ML-r2SCAN+rVV10 with HSE06 band edges predicts that I41md NbAs(101) on P42/nmc ThS2(101) (remark: this method failed a lab check) has an n-SBH of 0.2 eV.
ML-r2SCAN gives the a-SiO$_{2}$/a-HfO$_{2}$ heterostructure with a ternary oxide interlayer of 75 cation% Li and 25 cation% Sn (remark: a learned potential made the glass; this method failed a lab check; the HfO2 is largely crystalline) a threshold voltage shift ΔV$_{th}$ of -0.71 V.
ML-r2SCAN predicts that the (02$\bar{2}$1) surface of PtIr$_{2}$Mn (R$\bar{3}$m) has a work function Φ of 5.0 eV.
ML-HSE06 predicts that Mo$_{2}$Hg$_{2}$Cd$_{2}$O$_{9}$ (P2$_{1}$) (remark: without LO-TO splitting) has an ω$_{max}$(Γ) of 951 cm⁻¹.
ML-r2SCAN gives Sn$_{3}$Ti$_{3}$Mg$_{4}$O$_{16}$ (Pbcn) (remark: without LO-TO splitting) an ω$_{max}$(Γ) of 795 cm⁻¹.
ML-r2SCAN predicts that crystalline Mo3ZrN4 on amorphous Al2O3 (remark: a learned potential made the glass; this method failed a lab check) has a metal gate effective work function of 3.4 eV.
ML-r2SCAN with HSE06 band edges gives yttrium at the calcium position (Y$_\text{Ca}$) in Ga$_{2}$Ca$_{3}$P$_{4}$ (C2/c) (remark: further charges may be stable) a (0/−1) acceptor level above the valence band of 1.6 eV.
an ML model of a learned potential predicts that a-Si$_{0.78}$Ti$_{0.16}$Al$_{0.06}$O$_{1.433}$N$_{0.358}$ has a density (d) of 2.6 g/cm^3.
ML-r2SCAN gives a pair of O_Cd and Cd_O antisite defects in ZnCdO$_{2}$ (R3m) (charge: 0) a total energy change on exchanging the positions of two nearby atoms of 5.9 eV.
ML-r2SCAN gives LaSrC$_{4}$ (Pm) an elastic shear modulus of 35 GPa.
ML-r2SCAN+rVV10 gives C$_{13}$H$_{18}$Se$_{2}$O$_{7}$ (P1) a hole mass of 7 mₑ.
ML-r2SCAN with HSE06's shift gives amorphous 82.4SiO$_{2}$·10.6Y$_{2}$O$_{3}$·7.1P$_{2}$O$_{5}$ (remark: a learned potential made the glass; this method failed a lab check) a predicted E$_{g}$ (Tauc) of 6.8 eV.
ML-r2SCANh gives AgLaSb$_{2}$O$_{5}$ (Pc) a static k value of 18.
ML-r2SCAN predicts that Sn$_{4}$CuBa (F$\bar{4}$3m) has a predicted energy band gap of 0.0 eV.
ML-r2SCAN gives amorphous S59Y41 oxynitride with 20% N (remark: a learned potential made the glass) a form. energy of -2.5 eV atom⁻¹.
ML-r2SCAN+rVV10 gives single-layer PbI$_{2}$/AuAl$_{2}$ (111) an unrelaxed separation energy per unit area of 0.3 J/m2.
ML-r2SCAN and HSE06 gives In$_{2}$Cd$_{2}$Zr$_{3}$Li$_{4}$O$_{13}$ (R3m) a static k value of 16.
ML-r2SCAN+rVV10 predicts that PtMnSe$_{5}$ (P2$_{1}$/m) has a predicted energy band gap of 0.0 eV.
ML-r2SCAN predicts that Ni3Te2Se6 (P-4) has a predicted energy band gap of 0.0 eV.
ML-PBEsol gives LuMn2CuRu2 (Cmmm) an electrical resistivity at 300 K of 40 uOhm cm.
ML-r2SCAN+rVV10 gives ThHg$_{3}$Se$_{7}$ (C2) a ΔE$_{f}$ of -0.6 eV atom⁻¹.
ML-r2SCAN+rVV10 with HSE06 band edges gives orthorhombic ZnSiN$_{2}$ (010) covered by bcc Ta (110) (remark: this method failed a lab check) an n-SBH of 1.9 eV.
ML-HSE06 + spin-orbit coupling gives the interface of GaAs with ZnSSe (Se content 75%) (substrate: InP(001)) (remark: this method failed a lab check) a VBM of the first layer relative to the second layer of 0.9 eV.
ML-r2SCAN gives the (010) surface of Zn$_{2}$Ag$_{2}$Mg$_{7}$ (Imm2) a work function Φ of 3.8 eV.
ML-r2SCAN predicts that Al$_{7}$Sr$_{2}$Si (P4mm) has a predicted energy band gap of 0.0 eV.
ML-r2SCAN predicts that SrLi9Sn7As10P3 (P21) (remark: without LO-TO splitting) has an ω$_{max}$(Γ) of 397 cm⁻¹.
ML-r2SCAN with HSE06 band edges gives aluminum at the silicon position (Al$_\text{Si}$) in HgCu$_{2}$SiTe$_{2}$S$_{2}$ (C2) (remark: further charges may be stable) a (0/−1) acceptor level above the valence band of 0.0 eV.
ML-r2SCAN+rVV10 predicts that tetragonal Na$_{3}$PaF$_{8}$ (001) on top of orthorhombic Ba$_{2}$PdF$_{6}$ (100) (remark: this method failed a lab check) has a work of separation (WoS) of 0.6 J/m2.
ML-r2SCAN predicts that the (0001) surface of TaCaSbO$_{6}$ (P$\bar{3}$1c) has an ionisation energy of 5.9 eV.
ML-r2SCAN predicts that HgNi$_{18}$Co$_{15}$In$_{21}$Tl (C2) has a predicted energy band gap of 0.0 eV.
ML-r2SCAN+rVV10 gives C$_{13}$H$_{10}$BrNO$_{2}$ (P$\bar{1}$) a predicted energy band gap of 2.7 eV.
ML-r2SCAN+rVV10 predicts that Pt3Sn(111) on TiO2(110) (brookite structure) (remark: this method failed a lab check) has an interfacial cleavage energy of 0.7 J/m2.